Learned estimates of DFT results for real and hypothetical materials.

crystal	symmetry	system	method	remark	result
amorphous Al42Te35Sr23 oxynitride with 20% N	-	-	ML-HSE06	a learned potential made the glass	predicted E_gap (incl. tail states) 3.40 eV
ordered CdSn₀.₅Ge₀.₅P₂	I-4, tetragonal	-	ML-r2SCAN	without LO-TO splitting	highest-frequency Γ mode without LO–TO splitting 367 cm^-1
C₃TeTi₄	Pm-3m, cubic	neutral Ti-site vacancy, Ti-rich conditions	ML-r2SCAN	-	energy of formation 3.26 eV
LaCu₂(0001) (P6/mmm)/platinum dioxide (010) (Pnnm) Schottky contact	-	-	ML-r2SCAN+rVV10 with HSE06 band edges	this method failed a lab check	n-SBH 0.84 eV
TiVRe₂ intermetallic	Fm-3m, cubic	-	ML-r2SCAN	-	modulus of rigidity 123 GPa
a-Si₀.₃₉Al₀.₃₆La₀.₂₅O₀.₈₄₈N₀.₅₆₅	-	-	ML-HSE06	a learned potential made the glass	predicted E_gap (incl. tail states) 4.03 eV
calcium tantalum oxide Ca₇Ta₈O₂₇	R3m, rhombohedral	-	ML-r2SCAN	-	high-frequency dielectric constant 4.42
niobium titanium nitride NbTi₃N	Pmn2₁, orthorhombic	(011) facet	ML-r2SCAN	-	surface energy 2.35 J/m^2
CaAgAuF6	C2	-	ML-r2SCAN	-	high-frequency dielectric constant 4.60
a-Mg₀.₄₂Al₀.₂₇Si₀.₂₃Ta₀.₀₈O₀.₇₄₃N₀.₄₉₅	-	-	ML-r2SCAN	a learned potential made the glass	predicted E_gap (incl. tail states) 2.96 eV
HfZn₂/α-Ga₂O₃(11-20) interface	-	-	ML-r2SCAN	-	interfacial energy -3.04 J/m^2
single-layer WSi₂N₄ contacted by copper(100)	-	-	ML-r2SCAN+rVV10 with HSE06 band edges	this method failed a lab check	n-SBH 0.69 eV
YMgSn	I4/mmm	(100) surface	ML-r2SCAN	-	work function Φ 3.90 eV
strontium magnesium indium nitride Sr₃Mg₃In₂N₂	P-6m2, hexagonal	-	ML-r2SCAN	-	intrinsic resistivity at 300 K 37.5 μΩ cm
magnesium vanadium nitride Mg₂VN₃	Cmc2₁, orthorhombic	H in an interstitial position	ML-r2SCAN with HSE06 band edges	further charges may be stable	trap level Et − Ev (+1/0) 2.33 eV
Be2TeO	P4/nmm	-	ML-r2SCAN+rVV10	-	ΔHf -1.31 eV atom⁻¹
Cr₃Ge₇HO₁₃	F-43c, cubic	-	ML-HSE06	-	predicted band gap 2.39 eV
single-layer zirconium trisulfide contacted by palladium(111)	-	-	ML-r2SCAN+rVV10	-	unrelaxed separation energy per unit area 1.81 J/m^2
Pnma TiSi(110) on Fm-3m KCl(100)	-	-	ML-r2SCAN+rVV10 with HSE06 band edges	this method failed a lab check	n-SBH 1.92 eV
monolayer GeS on RuO2(110)	-	-	ML-r2SCAN+rVV10 with HSE06 band edges	this method failed a lab check	n-SBH 1.50 eV
Li3Mg2SbO6	Fddd	-	ML-r2SCAN	-	electronic part of the relative permittivity at the r²SCAN level 3.14
gallium arsenide–InGaAs (56.25% In) heterointerface (substrate: GaAs₀.₄₃₇₅Sb₀.₅₆₂₅(110))	-	-	ML-HSE06 + SOC	this method failed a lab check	Ev(GaAs) - Ev(In₀.₅₆₂₅Ga₀.₄₃₇₅As) 0.13 eV
single-layer MoSSe (S side down) contacted by Nb₂CS₂	-	-	ML-r2SCAN+rVV10	-	unrelaxed separation energy per unit area 0.35 J/m^2
aluminum arsenide–ZnCdS (37.5% Zn) heterointerface (substrate: In₀.₁₂₅Ga₀.₈₇₅P(001))	-	-	ML-HSE06 + SOC	this method failed a lab check	Ev(AlAs) - Ev(Zn₀.₃₇₅Cd₀.₆₂₅S) 1.12 eV